crystal; space group; case; method; remark; result
monoclinic SrVHTeO6; No. 14; neutral oxygen vacancy (Vac_O), oxygen chemical potential at its upper limit; ML-r2SCAN meta-GGA; -; E_form 2.93 eV
cubic TiNiSn; No. 216; copper substituting for tin (Cu_Sn); ML-r2SCAN with HSE06 band edges; further charges may be stable; (0/−1) level relative to the valence band maximum 0.14 eV
β-Al0.75Ga1.25O3–β-Al1.5Ga0.5O3 heterointerface, (010) orientation, at the in-plane lattice constant of β-In0.25Ga1.75O3; -; -; an ML model of a dielectric-dependent hybrid+SOC; this method failed a lab check; conduction-band edge of β-Al1.5Ga0.5O3 above that of β-Al0.75Ga1.25O3 0.66 eV
non-crystalline Ta0.49Y0.43Mg0.08O1.95; -; -; ML-r2SCAN+rVV10; a learned potential made the glass; volumetric mass density 6.83 g/cm^3